Estimates, from a fitted model

# ML-estimated elastic constant C12 [GPa]; ML-estimated formation enthalpy [eV per atom]
Ir0.88Ru0.12 = 235 -0.01
FeCo0.9Pt0.1Ni = 163 -0.09
Nb0.95Zr0.05 (space group Im-3m, cubic) = 128 -0.03
Pt2Bi2S7 = 33.3 -0.34
F2 = 3.57 -0.22
HfPrP2N3O4 = 99 -2.43
Fe0.9241Ni0.0189O = 126 -1.45
La4Al3Sn2P3O14 = 78 -3.04